ML-r²SCAN predicts that the (010) surface of SrLa2Mg in Immm has a work function of 2.80 eV.
ML-r²SCAN predicts that the (11-2) face of scandium yttrium nitride (ScY5N4) in #12 has a work function of 2.58 eV.
ML-r²SCAN predicts that the (11-20) face of Ir-Ru-Ga compound IrRu3Ga2 in #164 has a work function of 4.87 eV.
ML-r²SCAN predicts that the (101) face of Nb-Ga-Pd-Ru compound Nb4GaPd2Ru2 in #12 has a work function of 4.36 eV.
ML-r²SCAN predicts that the (111) face of magnesium palladium telluride (MgPd2Te) in #123 has a work function of 4.34 eV.
ML-r2SCAN+rVV10 predicts that the (110) C15 ScFe2 surface has a work function of 3.83 eV.
ML-r²SCAN gives the (011) face of Y-Mg-Au compound Y5MgAu6 in #71 a work function of 3.29 eV.
ML-r²SCAN predicts that the (11-26) NiMo3Ge6Te6 surface in #148 has a work function of 4.65 eV.
ML-r²SCAN gives the (310) face of Sc-Mn compound ScMn in #221 a work function of 3.25 eV.
ML-r²SCAN gives the (010) surface of CaAl3Co7P4 in Cmmm a work function of 2.76 eV.
ML-r²SCAN predicts that the (110) face of magnesium copper germanide (MgCuGe) in #129 has a work function of 4.28 eV.
ML-r²SCAN gives the (110) surface of Ti2Ta3Mo4 in I4/mmm a work function of 4.66 eV.
ML-r²SCAN gives the (151) face of platinum silicide (Pt5Si2) in #63 a work function of 5.24 eV.
ML-r²SCAN predicts that the (11-20) face of vanadium aluminum carbide (VAl3C3) in #194 has a work function of 4.26 eV.
ML-r²SCAN predicts that the (101) face of Zr-Pd-Nb compound ZrPdNb in #62 has a work function of 3.83 eV.
ML-r²SCAN predicts that the (101) face of tantalum gallium germanide (Ta2GaGe) in #63 has a work function of 4.47 eV.